Surrogate-model predictions for materials that may not exist (not simulated directly)

[an ML model of a dielectric-dependent hybrid + SOC] PbZrO3/BaxPb1−xZrO3 (x = 0.5), (001) orientation, at the in-plane lattice constant of SrZrO3 (remark: this method failed a lab check): Ec(Ba0.5Pb0.5ZrO3) - Ec(PbZrO3) = 0.6 eV
[an ML model of a learned potential] amorphous Si59Y34Ti7 oxynitride with 37% N: density = 3.7 g/cm^3